Surrogate-model predictions (not first-principles results):

Formula; Method; Remark; Schottky barrier Φn [eV]
Gd2BiO2(101) deposited on Ba2ZnN2(110), coincidence cell 2; ML-r2SCAN+rVV10 with HSE06 band edges; "this method failed a lab check; 4f levels left out"; 0.08
Cu15Si4(110) deposited on Li2S(111); ML-r2SCAN+rVV10 with HSE06 band edges; this method failed a lab check; 1.71
Pd3Sn(111) deposited on B6P(10-11); ML-r2SCAN+rVV10 with HSE06 band edges; this method failed a lab check; 1.74
P63/mmc Ru2B3(10-10) on P6322 CaTa4O11(11-20); ML-r2SCAN+rVV10 with HSE06 band edges; this method failed a lab check; 1.27
P6/mmm YSi2(10-10) on P4/nmm SnO(001); ML-r2SCAN+rVV10 with HSE06 band edges; this method failed a lab check; -0.12
Cu3Au(100) deposited on SrSnO3(001); ML-r2SCAN+rVV10 with HSE06 band edges; this method failed a lab check; 0.35
ThTe(110) deposited on AlInP2(112) [zincblende (110)]; ML-r2SCAN+rVV10 with HSE06 band edges; this method failed a lab check; 0.83
PdHg(110) deposited on AgGaSe2(101); ML-r2SCAN+rVV10 with HSE06 band edges; this method failed a lab check; 0.47
Fm-3m DyH2(111) on Pa-3 SrN2O6(100); ML-r2SCAN+rVV10 with HSE06 band edges; "this method failed a lab check; 4f levels left out"; 0.72
PtSn2(110) deposited on orthorhombic BaTiO3(100); ML-r2SCAN+rVV10 with HSE06 band edges; this method failed a lab check; 0.32
hexagonal La(0001) deposited on MoSe2(0001); ML-r2SCAN+rVV10 with HSE06 band edges; this method failed a lab check; 0.50
Ti(10-10) deposited on Ag3AsS3(11-20); ML-r2SCAN+rVV10 with HSE06 band edges; this method failed a lab check; 1.13
I41md TaAs(101) on P63/mmc MoTe2(0001); ML-r2SCAN+rVV10 with HSE06 band edges; this method failed a lab check; 0.37
Pnma TiSi(210) on R-3m B(10-11); ML-r2SCAN+rVV10 with HSE06 band edges; this method failed a lab check; 1.35
TiN(100) deposited on Y2MoO6(100); ML-r2SCAN+rVV10 with HSE06 band edges; this method failed a lab check; 0.45
Zr2Si(001) deposited on ScAl3N4(010) [wurtzite (11-20)]; ML-r2SCAN+rVV10 with HSE06 band edges; this method failed a lab check; 1.96
ZrTe3(001) deposited on MgB7(010), coincidence cell 3; ML-r2SCAN+rVV10 with HSE06 band edges; this method failed a lab check; 1.18
Imma BaAg2(011) on Pna21 BiInO3(110); ML-r2SCAN+rVV10 with HSE06 band edges; this method failed a lab check; 1.38
CoSn(0001) deposited on SrO(100); ML-r2SCAN+rVV10 with HSE06 band edges; this method failed a lab check; 2.03
Au(110) deposited on hexagonal MoTe2(0001), coincidence cell 2; ML-r2SCAN+rVV10 with HSE06 band edges; this method failed a lab check; 0.39
AuZn(100) deposited on Si(111), coincidence cell 4; ML-r2SCAN+rVV10 with HSE06 band edges; this method failed a lab check; 0.70
Er(0001) deposited on K2Se(110), coincidence cell 2; ML-r2SCAN+rVV10 with HSE06 band edges; "this method failed a lab check; 4f levels left out"; 0.12
TiAl3(112) deposited on KCl(100); ML-r2SCAN+rVV10 with HSE06 band edges; this method failed a lab check; 2.02
Na(110) deposited on CaNb2O6(010); ML-r2SCAN+rVV10 with HSE06 band edges; this method failed a lab check; 0.52
C2/m Ta2Te3(20-1) on Pnma Nd2S3(100); ML-r2SCAN+rVV10 with HSE06 band edges; "this method failed a lab check; 4f levels left out"; 0.12
I4/mmm TiAl3(112) on I4/mcm TlSe(110), fit 3; ML-r2SCAN+rVV10 with HSE06 band edges; this method failed a lab check; 0.12
In(101) deposited on ZrSe2(0001); ML-r2SCAN+rVV10 with HSE06 band edges; this method failed a lab check; 0.18
I4/mcm Co2B(101) on R-3c IrF3(01-12); ML-r2SCAN+rVV10 with HSE06 band edges; this method failed a lab check; 2.44
Hf2Si(211) deposited on SrF2(111); ML-r2SCAN+rVV10 with HSE06 band edges; this method failed a lab check; 2.18
W2C(010) deposited on GaP(110); ML-r2SCAN+rVV10 with HSE06 band edges; this method failed a lab check; 1.21
YPt2(111) deposited on LiO(0001); ML-r2SCAN+rVV10 with HSE06 band edges; this method failed a lab check; 1.95
Pt(110) deposited on Bi2Te2S(0001); ML-r2SCAN+rVV10 with HSE06 band edges; this method failed a lab check; -0.49